Estimates, from a fitted model

For each compound: ML-estimated E_g [eV]; ML-estimated highest phonon frequency [cm⁻¹]; ML-estimated bulk modulus [GPa]; ML-estimated thermal conductivity [W/(m K)]
RbCeP2Te6 is 1.13 393 18.6 0.63
Mg2.05Cd0.95P2 is 1.77 317 61 2.71
Cs6CdTe4 is 2.68 132 13.0 0.52
strontium zinc sulfide (Sr0.75Zn0.25S) is 3.49 286 56 2.24
EuLa2IO4 is 2.52 568 71 2.85
LiH4Sr3O2 [P-1] is 3.53 1419 50 2.24
K2Si(AsSe3)2 is 1.82 427 17.5 0.74
Rb2KInCl6 [Fm-3m] is 4.64 312 17.2 0.87
AlSb0.23As0.77 is 1.75 378 70 21.5
Ba1.9Sr0.1CdTeO6 is 3.43 757 129 2.80
zirconium hafnium oxide (Zr0.7Hf0.3O2) [Fm-3m] is 4.95 753 196 4.61
cesium tin telluride (Cs2SnTe3) is 1.44 205 10.8 0.57
Ba2MnAg1.674Li0.186S2O2 is 1.59 498 66 1.19
tin mercury oxide (Sn0.95Hg0.05O) [Fm-3m] is 1.52 536 35.8 3.01
CsPbI0.8Cl2.2 is 2.43 165 17.2 0.304
Sc2AlFe2Ag5Se10 is 0.83 307 61 0.64
Pb0.8Ca0.2O is 2.63 522 31.2 1.96
InSb0.94As0.06 is 0.16 194 47.5 7.2
Ba2Sc2GeSb4Te13 is 0.43 227 30.8 0.494
magnesium gallium palladium nitride (MgGaPdN3) is 1.63 791 143 12.3
zirconium titanium oxide (Zr0.97Ti0.03O2) is 4.87 747 176 5.4
titanium zinc palladium oxide (Ti4ZnPd3O12) is 1.46 732 195 3.34
cesium thulium telluride (CsTmTe2) is 2.42 145 29.7 1.24
In4Ag3S10 is 1.59 359 68 1.39